# A fitted model's guesses for materials that may not exist (not calculations)

1. Pca21 Bi2MoO6(100) on C2/m Al2O3(100): ML-r2SCAN+rVV10 with HSE06 band edges VBM of Bi₂MoO₆ relative to Al₂O₃ 0.10 eV
2. amorphous Y₀.₄B₀.₃₃Al₀.₂₇Ox: ML-r2SCAN+rVV10 (remark: a learned potential made the glass) mass density 3.87 g/cm^3
3. Mg₂PtSi (space group P6₃/mmc), neutral platinum vacancy (V_Pt), under platinum-rich conditions: ML-DFT-r2SCAN formation energy 3.74 eV
4. Ar(100) on top of Ge₂Sb₂Te₅(0001): ML-r2SCAN+rVV10 with HSE06 band edges VBM of Ar relative to Ge₂Sb₂Te₅ -6.28 eV